Rough figures, taken from calculations and perturbed at random

| Crystal | Space group | Case | Functional | Remark | Result |
|---|---|---|---|---|---|
| garnet Y₃Al₅O₁₂ | - | migration of the Zr interstitial, q=+2 | approximate DFT (r2SCAN) | At the highest saddle the closed shell isn't the lowest electronic state; If the spin changes on the way, to 2 unpaired electrons, the barrier in r2SCAN could be as low as 1.94 eV; If the spin changes on the way, to 2 unpaired electrons, the barrier in HSE06 could be as low as 2.12 eV | migration energy (Em) for three-dimensional transport 2.06 eV |
| 4H-SiC | P63mc | P on Si's site next to a vacancy of Si | approximate hybrid DFT (HSE06) | P_Si–v_Si can rearrange into a lower defect; v_Si can rearrange into a lower defect | pairing energy ((P_Si-V_Si)′ formed from P_Si• + V_Si′′, energy cost of separating the pair) 1.35 eV |
| rutile TiO₂ | - | migration of the Co interstitial, q=+3 | approximate DFT (r2SCAN) | 1 of the search's elastic bands or relaxations gave no result, which could hide a lower path; The test that the top is a first-order saddle didn't settle; At the highest saddle the closed shell isn't the lowest electronic state; If the spin changes on the way, to 2 unpaired electrons, the barrier in r2SCAN could be as low as 1.09 eV; If the spin changes on the way, to 2 unpaired electrons, the barrier in HSE06 could be as low as 0.88 eV; If the spin changes on the way, to 4 unpaired electrons, the barrier in r2SCAN in the smaller cell could be as low as 1.37 eV | Em along [0 0 1] 2.63 eV |
| beta-Ga2O3 | C2/m | Be on Ga's site next to interstitial H | approximate hybrid DFT (HSE06) | - | pairing energy ((Be_Ga-Hᵢ)× formed from Be_Ga′ + Hᵢ•, energy cost of separating the pair) 1.07 eV |
| ordered Hf₀.₅Zr₀.₅O₂ | Pc, monoclinic | Mg-Sc pair (Mg_Hf–Sc_Hf), chemically ordered alloy | approximate hybrid DFT (HSE06) | the host may rearrange around Mg_Hf–Sc_Hf(+1); the host may rearrange around Mg_Hf–Sc_Hf(0) | E(0/+) - E_VBM 0.53 eV |
| alpha-Al2O3 | R-3c | C on O's site next to Zr on Al's site | approximate hybrid DFT (HSE06) | C_O–Zr_Al(+7) has rearranged away from the named sites; C_O–Zr_Al(+7) may not be converged; the host may rearrange around C_O–Zr_Al(+7); C_O(+6) may not be converged | pairing energy ((C_O-Zr_Al)••••••• formed from C_O•••••• + Zr_Al•, energy cost of separating the pair) -2.24 eV |
| zircon-type ZrSiO₄ | - | vacancy-H pair (V_Zr–Hᵢ) | approximate hybrid DFT (HSE06) | the host may rearrange around v_Zr–H_i(+2); a lower state of v_Zr–H_i(+2) may be missing; the host may rearrange around v_Zr(+1); a lower state of v_Zr(+1) may be missing | pairing energy ((V_Zr-Hᵢ)•• formed from V_Zr• + Hᵢ•, energy cost of separating the pair) 1.54 eV |
| 2H-WS₂ | P6₃/mmc, hexagonal | sulfur divacancy (V_S–V_S) | approximate hybrid DFT (HSE06) | - | pairing energy ((V_S-V_S)× formed from V_S× + V_S×, energy cost of separating the pair) 0.18 eV |
| wurtzite ZnO | P63mc | Ag on Zn's site next to Si on Zn's site | approximate hybrid DFT (HSE06) | - | pairing energy (neutral pair from neutral constituents, energy cost of separating the pair) 2.77 eV |
| zinc-blende GaAs | F-43m | Si on As's site next to a vacancy of Ga | approximate hybrid DFT (HSE06) | Si_As–v_Ga(0) can rearrange into a lower defect; Si_As–v_Ga can rearrange into a lower defect; v_Ga can rearrange into a lower defect | pairing energy (neutral pair from neutral constituents, energy cost of separating the pair) 1.53 eV |
| alpha-quartz SiO₂ | P3₂21, trigonal | Ge-vacancy pair (Ge_Si–V_Si) | approximate hybrid DFT (HSE06) | a lower state of Ge_Si–v_Si(+1) may be missing; Ge_Si–v_Si can rearrange into a lower defect | pairing energy ((Ge_Si-V_Si)• formed from Ge_Si× + V_Si× + h⁺, energy cost of separating the pair) 1.78 eV |
| rutile SnO₂ | P4₂/mnm, tetragonal | N-H pair (N_O–Hᵢ) | approximate hybrid DFT (HSE06) | - | E_CBM - E(+/2+) 1.89 eV |
| diamond cubic Si | - | Au-Se pair (Au_Si–Se_Si) | approximate hybrid DFT (HSE06) | - | E(+/2+) - E_VBM 0.04 eV |
| wurtzite AlN | P63mc | Hf on Al's site next to S on N's site | approximate hybrid DFT (HSE06) | - | pairing energy (neutral pair from neutral constituents, energy cost of separating the pair) 1.27 eV |
| monoclinic ZrO₂ | P2₁/c, monoclinic | N-Y pair (N_O–Y_Zr) | approximate hybrid DFT (HSE06) | - | pairing energy ((N_O-Y_Zr)••• formed from N_O•••• + Y_Zr′, energy cost of separating the pair) 0.65 eV |
| zincblende GaP | - | As–vacancy pair moving on the P sublattice, q=+1 | approximate DFT (r2SCAN) | - | migration energy (Em) for three-dimensional transport 2.63 eV |
| hexagonal La₂O₃ | - | Zr-vacancy pair (Zr_La–V_La) | approximate hybrid DFT (HSE06) | the host may rearrange around Zr_La–v_La(-4); Zr_La–v_La(-4) may not be converged | pairing energy ((Zr_La-V_La)′′′′ formed from Zr_La′ + V_La′′′, energy cost of separating the pair) 0.19 eV |
| monoclinic HfO₂ | P2₁/c, monoclinic | Mg-Si pair (Mg_Hf–Si_Hf) | approximate hybrid DFT (HSE06) | the host may rearrange around Mg_Hf–Si_Hf(0) | pairing energy (neutral pair from neutral constituents, energy cost of separating the pair) 0.94 eV |
| zircon-type HfSiO₄ | - | P-Si pair (P_Si–Si_Hf) | approximate hybrid DFT (HSE06) | the host may rearrange around Si_Hf(+2) | pairing energy (Fermi level at the valence band maximum, energy cost of separating the pair) -0.41 eV |
| InGaZnO₄ | P2/m, monoclinic | Sn-W pair (Sn_Ga–W_In), chemically ordered alloy | approximate hybrid DFT (HSE06) | Sn_Ga–W_In(+3) can rearrange into a lower defect; Sn_Ga–W_In(+2) can rearrange into a lower defect | E(2+/3+) - E_VBM 1.82 eV |
| tetragonal SnO | - | migration of the Ag interstitial, q=+1 | approximate hybrid DFT (HSE06) | - | migration energy in the (0 0 1) plane 0.66 eV |
| β-Si₃N₄ | P6₃/m, hexagonal | C-Ge pair (C_Si–Ge_Si) | approximate hybrid DFT (HSE06) | - | pairing energy (neutral pair from neutral constituents, energy cost of separating the pair) 0.01 eV |
| wurtzite BeO | - | migration of the Co interstitial, q=0, unpaired electrons: 1 | approximate DFT (r2SCAN) | - | migration energy in the (0 0 1) plane 0.74 eV |
| cubic BAs | F4̄3m, cubic | Be-vacancy pair (Be_B–V_As) | approximate hybrid DFT (HSE06) | Be_B–v_As can rearrange into a lower defect; v_As(+1) can rearrange into a lower defect | pairing energy (Fermi level at the valence band maximum, energy cost of separating the pair) 1.52 eV |
| diamond-cubic Ge | - | As-C pair (As_Ge–C_Ge) | approximate hybrid DFT (HSE06) | - | pairing energy ((As_Ge-C_Ge)• formed from As_Ge• + C_Ge×, energy cost of separating the pair) -0.2 eV |
| zincblende CdTe | - | P-vacancy pair (P_Te–V_Cd) | approximate hybrid DFT (HSE06) | the host may rearrange around P_Te–v_Cd(-1); P_Te–v_Cd can rearrange into a lower defect | E(2-/-) - E_VBM 1.16 eV |
| wurtzite GaN | - | migration of the Co interstitial, q=+2, unpaired electrons: 3 | approximate hybrid DFT (HSE06) | - | migration energy in the (0 0 1) plane 2.22 eV |
| zincblende InP | - | S-vacancy pair (S_P–V_In) | approximate hybrid DFT (HSE06) | S_P–v_In can rearrange into a lower defect; v_In can rearrange into a lower defect | pairing energy ((S_P-V_In)′ formed from S_P• + V_In′′, energy cost of separating the pair) 1.47 eV |
| cubic Y2O3 | Ia-3 | Zr on Y's site next to interstitial H | approximate hybrid DFT (HSE06) | - | E(2-/-) - E_VBM 5.23 eV |
| orthorhombic YF₃ | - | migration of the Fe interstitial, q=0, unpaired electrons: 2 | approximate DFT (r2SCAN) | The lowest form's or the saddle's largest moves, in the smaller cell and then in HSE06, add up to over 0.8 Å, so HSE06's value is less sure | Em along [0 1 0] 0.26 eV |
| bixbyite In2O3 | Ia-3 | Ga on In's site next to Ga on In's site | approximate hybrid DFT (HSE06) | - | E(0/+) - E_VBM 0.42 eV |